{"formula": "Gd3Si5/6H-SiC(000-1) contact", "xc": "ML-r2SCAN with HSE06 band edges", "remark": "this method failed a lab check; 4f levels left out", "φBn [eV]": 2.06}
{"formula": "Ca2MgMnSe4", "sg": "P2/m", "xc": "ML-DFT-r2SCAN", "conduction-band effective mass [m_0]": 0.62}